Estimated by a model fitted to DFT

* Cs2HgO2(110) [I4/mmm]/GaAs(110) [F-43m]: ML-estimated r2SCAN+rVV10 work of separation per unit area 0.42 J m⁻²
* TaP(001) [I41md]/Ca4P2O(001) [I4/mmm]: ML-estimated r2SCAN+rVV10 (remark: this method failed a lab check: work of separation) work of separation per unit area 1.8 J m⁻²
* Zn(0001)–V-ended aluminium diboride-structured VB2(0001) interface: ML-estimated r2SCAN+rVV10 (remark: this method has passed no lab check, and failed one on pairs that react) interface separation energy 3.52 J m⁻²
* Al(111) on Mo-ended MoB2(0001) (rhombohedral MoB2 structure): ML-estimated r2SCAN+rVV10 (remark: this method has passed no lab check, and failed one on pairs that react) interface separation energy 4.06 J m⁻²
* Ga2Te5(101) [I4/m]/La2Zr2O7(110) [Fd-3m]: ML-estimated r2SCAN+rVV10 work of separation per unit area 0.51 J m⁻²
* CaTe(100) [Fm-3m]/CdS(110) [F-43m]: ML-estimated r2SCAN+rVV10 work of separation per unit area 0.41 J m⁻²
* TiRu(110) [Pm-3m]/HfSi(001) [Pnma]: ML-estimated r2SCAN+rVV10 work of separation per unit area 3.6 J m⁻²
* GeF2(100) [P212121]/RbTmO2(10-14) [R-3m]: ML-estimated r2SCAN+rVV10 work of separation per unit area 0.95 J m⁻²
* NaYS2(10-14) [R-3m]/SrO(100) [Fm-3m]: ML-estimated r2SCAN+rVV10 work of separation per unit area 0.7 J m⁻²
* Pnma CoB(001) on R-3m RbTmO2(0001): ML-estimated r2SCAN+rVV10 (remark: this method failed a lab check: work of separation) work of separation per unit area 0.53 J m⁻²
* ScB2(0001) [P6/mmm]/BeO(0001)A [P63mc]: ML-estimated r2SCAN+rVV10 (remark: this method failed a lab check: work of separation) work of separation per unit area 3.05 J m⁻²
* RuO2(110) [P42/mnm]/Ir(100) [Fm-3m]: ML-estimated r2SCAN+rVV10 work of separation per unit area 2.63 J m⁻²